I4/mmm Mn2Au (001)/Pm-3m KHgF3 (100) contact | ML-r²SCAN+rVV10 with HSE06 band edges (remark: this method failed a lab check) | electron barrier: -0.01 eV